Machine-learning estimates for known or invented materials (not calculations)

When Ga–Al–O–N glass (36.8 at.% Ga, 6.5 at.% Al, 40.3 at.% O and 16.4 at.% N) is calculated with ML-HSE06 (remark: a learned potential made the glass), the estimated gap with tail states is 3.29 eV.